A fitted model's guesses (not first-principles results)

(001) SrV8NbGa26AlO5 surface in #107 by an ML model of the study of adsorption in HSE06 (starting from r2SCAN's structures) → adsorption energy of H by HSE06 -0.3 eV
TlNb4S5 in #187 by ML-r2SCAN+rVV10 → shear modulus 60 GPa
fcc Pt (100)/orthorhombic antiperovskite Sr3SiO (010) by ML-r2SCAN+rVV10 with HSE06 band edges (remark: this method failed a lab check) → electron barrier 1.0 eV
I4/mmm TiH2(101) on Pmc21 ScAlN2(100) [wurtzite (11-20)] by ML-r2SCAN+rVV10 with HSE06 band edges (remark: this method failed a lab check) → electron barrier 1.7 eV
Sr3MnH7 in #127 by ML-HSE → predicted band gap 2.5 eV
amorphous Si52Ti43Nb5 oxide by ML-r2SCAN+rVV10 (remark: a learned potential made the glass) → density 2.9 g/cm³
SiC (110) (F-43m) with an orthorhombic ScAlN2 (010) [wurtzite (10-10)] overlayer, fit 2 by ML-r2SCAN+rVV10 (remark: this method failed a lab check) → work of separation 2.6 J/m²
amorphous SiO2/HfO2 with a mixed-oxide dipole layer (75% Be, 25% Nb) by ML-r²SCAN (remark: a learned potential made the glass; this method failed a lab check; the HfO2 is largely crystalline) → threshold shift 0.09 V
CaMnF4 in #140 by ML-PBEsol+U (remark: without LO-TO splitting) → top optical phonon 430 cm-1
film of IrSn2 on O-terminated diamond (100) by ML-r²SCAN → interface energy -1.1 J/m²
Ta2AgAuO4 in #187 by ML-r²SCAN (remark: without LO-TO splitting) → top optical phonon 755 cm-1
crystalline Zr3Al electrode on Al2O3 by ML-r²SCAN (remark: a learned potential made the glass; this method failed a lab check) → effective work function 3.7 eV
RuRhInSn in #47 by ML-HSE → predicted band gap 0.0 eV
PrYNbSbO8 in #14 by ML-r²SCAN → mean electron mass 2.2 m_e
KIr2Se3 in #164 by ML-r2SCAN+rVV10 → hole mass 1.4 m_e
Hf3Fe8Al in #160 by ML-r²SCAN → plasma frequency 2.7 eV
Ge/Si0.84375Ge0.15625 on Si0.75Ge0.25(110) by ML-HSE06 + spin-orbit coupling (remark: this method failed a lab check) → hole barrier from the first layer into the second 0.9 eV
KMnAlO4 in #11 by ML-r2SCAN+U → hole mass 4 m_e
La2FeIrGa4 in #52 by ML-r²SCAN → bulk modulus 84 GPa
Y2Th4SnSe12 in #12 by ML-r²SCAN → shear modulus 13 GPa
Rh2ZrSb in P63/mmc, (11-20) surface by ML-RPBE → adsorption energy of OH by RPBE -1.0 eV
film of ZrCr2 on AlN (000-1) by ML-r2SCAN with HSE06 band edges (remark: this method failed a lab check) → electron barrier 1.7 eV
La2O3-Al2O3-ZrO2 glass (molar ratio 34.4:25.6:40) by ML-r2SCAN+rVV10 (remark: a learned potential made the glass) → Young's modulus 102 GPa
NaThAgAs2 in #156 by ML-r²SCAN → mean lattice thermal conductivity with one isotope of each element at 300 K by the Boltzmann equation in r2SCAN 1.9 W/(m K)